# Approximate values from a learned model for known or invented materials

ML-r²SCAN run on Y3CBi in Cmmm, #65, (130) surface finished: work function φ = 3.0 eV
ML-r2SCAN+rVV10 run on TcNbO2F8 in P21/c, #14, (001) surface finished: surface energy σ = 0.1 J/m2
ML-r2SCAN+rVV10 with HSE06 band edges run on silver(111) in contact with M′-fergusonite-structured yttrium tantalate (010) finished: φ_Bn = 1.2 eV
ML-r2SCAN+rVV10 with HSE06 band edges run on Pnma Cr3C(001) on Fm-3m MgO(100) (remark: this method failed a lab check) finished: φ_Bn = 2.4 eV
ML-r²SCAN run on TaTiMoWS6 in R-3m, #166 finished: plasma energy = 2.4 eV
ML-r²SCAN run on strontium/InGaP2(001) interface finished: interface energy per unit area = -2.5 J/m2
ML-HSE06 with spin–orbit coupling run on aluminum antimonide/In0.125Al0.875As0.5Sb0.5 heterojunction grown on InP(001) (remark: this method failed a lab check) finished: valence band offset of AlSb with respect to In0.125Al0.875As0.5Sb0.5 = 0.4 eV
ML-r2SCAN+D4 run on AuPt2Se6 in P-31m, #162 finished: shear modulus μ = 25 GPa
ML-r2SCAN+rVV10 run on Fm-3m Pt(111) on Pnma BaSi2O5(100) (remark: this method failed a lab check) finished: work per unit area to separate the interface into two free surfaces = 0.5 J/m2
ML-r2SCAN+rVV10 with HSE06 band edges run on silver(001) in contact with wurtzite-structured beryllium oxide (10−10) finished: φ_Bn = 5.1 eV
ML-r²SCAN run on amorphous Y72Zr28 oxide (remark: a learned potential made the glass) finished: ε_s = 20
ML-r²SCAN run on La2ZnNi32Rh2 in P41212, #92 finished: ΔH_f = -0.1 eV per atom
ML-r2SCAN+rVV10 run on Pm-3m TbMg(100) on C2/m Ni3Sn4(001), fit 2 (remark: this method failed a lab check) finished: work per unit area to separate the interface into two free surfaces = 2.8 J/m2
ML-r2SCAN+rVV10 with HSE06 band edges run on 1L-GeS supported on rhodium ditelluride (remark: this method failed a lab check) finished: φ_Bn = 1.7 eV
ML-r2SCAN with HSE06 band edges run on HgO (mercury oxide) in P42/mnm, #136, point defect Pm_Hg (remark: further charges may be stable; 4f levels left out) finished: donor level (0/+) above E_v = 0.9 eV
ML-DD-r2SCANH with spin-orbit coupling run on LaCe3Y7N12 in Fm-3m, #225 finished: predicted band gap = 1.6 eV
ML-r²SCAN run on Na8Te16Mo3WO48 in P-1, #2 finished: static dielectric constant κ = 22
ML-r²SCAN run on amorphous Sn0.73In0.16Ga0.08Zn0.03O1.85 (remark: a learned potential made the glass) finished: ε_s = 15
ML-HSE run on ScZr3N5 in C2/m, #12, (510) surface, from the bulk band edges finished: ionisation energy = 4.8 eV
ML-r2SCAN+rVV10 with HSE06 band edges run on palladium(001) in contact with zircon-structured yttrium phosphate (100) finished: φ_Bn = 4.2 eV
ML-r2SCAN+rVV10 with HSE06 band edges run on 1L-PtS2 supported on tin(101) (remark: this method failed a lab check) finished: φ_Bn = 0.8 eV
ML-r2SCAN+rVV10 run on NaTl3U2Ir6 in C2/m, #12 finished: ΔH_f = -0.2 eV per atom
ML-r2SCAN+rVV10 run on P63/mmc MoTe2(0001) on Pmc21 ScAlN2(110) [wurtzite (10-10)] (remark: this method failed a lab check) finished: work per unit area to separate the interface into two free surfaces = 0.5 J/m2
ML-HSE run on CuAu2TiSe4 in R-3m, #166 finished: predicted band gap = 0.0 eV